Surrogate-model predictions

## orthorhombic BaAg<sub>2</sub>(121)/C49 ZrSi<sub>2</sub>(001)
ML-r2SCAN+rVV10 results
ideal work of separation (W<sub>sep</sub>): 1.5 J m-2

## tetragonal Ti<sub>5</sub>Te<sub>4</sub>(110)/tetragonal Nb<sub>3</sub>Si<sub>2</sub>(111)
ML-r2SCAN+rVV10 results
ideal work of separation (W<sub>sep</sub>): 2 J m-2

## I41/amd ThSiO4(110) on Cmc21 Si2N2O(100)
ML-r2SCAN+rVV10 results
ideal work of separation (W<sub>sep</sub>): 2.5 J m-2

## cubic TiC(100)/orthorhombic BaAg<sub>2</sub>(112)
ML-r2SCAN+rVV10 results
ideal work of separation (W<sub>sep</sub>): 1.4 J m-2

## Pm-3n V3Si(100) on I4/mcm Co2B(101)
ML-r2SCAN+rVV10 results
ideal work of separation (W<sub>sep</sub>): 4.6 J m-2

## P6422 TaSi2(10-10) on R-3m NaLuS2(0001)
ML-r2SCAN+rVV10 results
remark: this method failed a lab check: work of separation
ideal work of separation (W<sub>sep</sub>): 1.1 J m-2

## hexagonal Dy(10-10)/cubic NiAl(110)
ML-r2SCAN+rVV10 results
ideal work of separation (W<sub>sep</sub>): 2.6 J m-2

## Ca(111) on SiO2(001) (α-cristobalite structure)
ML-r2SCAN+rVV10 results
remark: this method failed a lab check: a work of adhesion's change between two substrates
separation work: 2.8 J m-2